Task: estimate the ML-r²SCAN+rVV10 result for the 1L antimonene/Ir (100) interface.
Answer: unrelaxed work of adhesion 2.55 J/m²

Q: What does ML-r²SCAN+rVV10 give for the 1L ZrSe3/Ti2CCl2 interface?
A: The unrelaxed work of adhesion is 0.29 J/m².

Q: What does ML-r²SCAN+rVV10 give for the 1L MoS2/CoSi2 (110) interface?
A: The unrelaxed work of adhesion is 0.66 J/m².

Q: What does ML-r²SCAN+rVV10 give for the 1L MoSe2/Ir (111) interface?
A: The unrelaxed work of adhesion is 1.24 J/m².

Q: What does ML-r²SCAN+rVV10 give for the 1L PtTe2/Sn (101) interface?
A: The unrelaxed work of adhesion is 0.53 J/m².

Task: estimate the ML-r²SCAN+rVV10 result for the 1L GaTe/Pb (111) interface.
Answer: unrelaxed work of adhesion 0.33 J/m²

Task: estimate the ML-r²SCAN+rVV10 result for monolayer MoSi2N4 on Co(10-10).
Answer: unrelaxed work of adhesion 0.55 J/m²

Q: What does ML-r²SCAN+rVV10 give for the 1L ZrSe3/In (101) interface?
A: The unrelaxed work of adhesion is 0.85 J/m².

Task: estimate the ML-r²SCAN+rVV10 result for the 1L MoTe2/NbSe2 interface.
Answer: unrelaxed work of adhesion 0.35 J/m²

Q: What does ML-r²SCAN+rVV10 give for the 1L PdS2/ZrSiTe interface?
A: The unrelaxed work of adhesion is 0.27 J/m².

Task: estimate the ML-r²SCAN+rVV10 result for the 1L MoSSe (Se side down)/VN (100) interface.
Answer: unrelaxed work of adhesion 0.57 J/m²

Task: estimate the ML-r²SCAN+rVV10 result for monolayer BiOCl on Cd(0001).
Answer: unrelaxed work of adhesion 0.31 J/m²

Q: What does ML-r²SCAN+rVV10 give for the 1L GeS/HfTe2 interface?
A: The unrelaxed work of adhesion is 0.27 J/m².

Task: estimate the ML-r²SCAN+rVV10 result for the 1L WSe2/Fe (110) interface.
Answer: unrelaxed work of adhesion 1.19 J/m²

Task: estimate the ML-r²SCAN+rVV10 result for the 1L WSi2N4/TiS2 interface.
Answer: unrelaxed work of adhesion 0.30 J/m²

Task: estimate the ML-r²SCAN+rVV10 result for the 1L GaS/Ga (010) interface.
Answer: unrelaxed work of adhesion 0.23 J/m²

Task: estimate the ML-r²SCAN+rVV10 result for the 1L phosphorene/Ru (10-10) interface.
Answer: unrelaxed work of adhesion 5.21 J/m²

Q: What does ML-r²SCAN+rVV10 give for monolayer WSSe (S side down) on PdBi2?
A: The unrelaxed work of adhesion is 0.35 J/m².

Task: estimate the ML-r²SCAN+rVV10 result for the 1L Bi2Se3/Ir (111) interface.
Answer: unrelaxed work of adhesion 1.30 J/m²

Task: estimate the ML-r²SCAN+rVV10 result for the 1L SnSe2/1T-TaS2 interface.
Answer: unrelaxed work of adhesion 0.25 J/m²

Q: What does ML-r²SCAN+rVV10 give for the 1L MoSe2/Pb (100) interface?
A: The unrelaxed work of adhesion is 0.38 J/m².

Q: What does ML-r²SCAN+rVV10 give for monolayer arsenene on Cu(110)?
A: The unrelaxed work of adhesion is 1.26 J/m².

Task: estimate the ML-r²SCAN+rVV10 result for the 1L MoSe2/In (101) interface.
Answer: unrelaxed work of adhesion 0.44 J/m²

Q: What does ML-r²SCAN+rVV10 give for the 1L SnSe/CuZn (110) interface?
A: The unrelaxed work of adhesion is 0.96 J/m².